Rough figures, taken from calculations and perturbed at random.

Our approximate r²SCAN with HSE06 band edges estimate of the Φ_Bp for the a-HfO2–crystalline W3Ta interface (remark: a learned potential made the glass; doubtful) is 4.08 eV.
Evaluating the Φ_Bp for the Tm/AlN(000-1) metal-semiconductor junction (remark: this method failed its lab check; 4f levels left out) with approximate r²SCAN with HSE06 band edges gives 3.37 eV.
The table lists the approximate r²SCAN with HSE06 band edges Φ_Bp for TiPdGe on H-terminated diamond(111) (remark: this method failed its lab check) as about 0.86 eV.
Next is the InP/a-Si0.7Ta0.3O2.15 interface (remark: a learned potential made the glass; this method failed its lab check), where approximate r²SCAN with hybrid band edges puts the hole barrier height at 3.9 eV.
System: Pm-3m ScRh3(100) on F-43m TiPtGe(100) (remark: this method failed a lab check: a barrier's change between two metals on one substrate); functional: approximate r²SCAN+rVV10 with HSE06 band edges; Φ_Bp: about 0.06 eV.
Approximate r²SCAN with HSE06 band edges Φ_Bp for the ScSi/CdTe(110) metal-semiconductor junction (remark: this method failed a lab check: a barrier's change between two contacts on one III–V crystal; this method failed a lab check: a barrier's change between two nitrides or other such compounds on Si or Ge): about 1.37 eV.
Checked the approximate r²SCAN with HSE06 band edges Φ_Bp for the Zr2Pd/GaN(0001) metal-semiconductor junction (remark: this method failed its lab check) and got 1.7 eV.
For the Φ_Bp of a LuIr2(111) (Fd-3m)/CdTe(110) (F-43m) Schottky contact (remark: this method failed a lab check: a barrier's change between two metals on one substrate), approximate r²SCAN+rVV10 with HSE06 band edges yields 1.03 eV.
Approximate r²SCAN with HSE06 band edges Φ_Bp for the Pt3Si/In2AsP(001) metal-semiconductor junction (remark: this method failed its lab check): about 0.5 eV.
The approximate r²SCAN+rVV10 with HSE06 band edges functional places the Φ_Bp for a Mo3B2(201) (P4/mbm)/TiNiSn(110) (F-43m) Schottky contact (remark: this method failed a lab check: a barrier's change between two metals on one substrate) at 0.5 eV.
Note on the a-HfO2–largely disordered LuTi interface, with 2 interfacial O atoms per nm² (remark: a learned potential made the glass; doubtful): Φ_Bp with approximate r²SCAN with HSE06 band edges is 4.88 eV.
The approximate r²SCAN with HSE06 band edges result for the Φ_Bp of the PtAl2/AlGaAs2(001) metal-semiconductor junction (remark: this method failed its lab check) is 0.51 eV.
The approximate r²SCAN with HSE06 band edges data give the Φ_Bp for the a-HfO2–crystalline Nb3W interface, with 7 interfacial O atoms per nm² (remark: a learned potential made the glass; doubtful) as about 3.4 eV.
The approximate r²SCAN with hybrid band edges hole barrier height for the single-layer MoS2/a-Ta0.9La0.1O2.4 interface (remark: a learned potential made the glass; this method failed its lab check) is about 2.16 eV.
Result for the HfW2/c-BN(001) metal-semiconductor junction (remark: this method failed its lab check), approximate r²SCAN with HSE06 band edges level, Φ_Bp: about 2.11 eV.
[approximate r²SCAN+rVV10 with HSE06 band edges] The Φ_Bp for a FePt(101) (P4/mmm)/MgSb2O6(001) (P42/mnm) Schottky contact (remark: this method failed a lab check: a barrier's change between two metals on one substrate) is 2.72 eV.
In approximate r²SCAN with HSE06 band edges, the Φ_Bp associated with the a-HfO2–crystalline MoN interface, with 2 interfacial O atoms per nm² (remark: a learned potential made the glass; doubtful) is about 3.18 eV.
Density functional theory with approximate r²SCAN with HSE06 band edges puts the Φ_Bp for the Pt/GaN(000-1) metal-semiconductor junction (remark: this method failed its lab check) at about 2.3 eV.
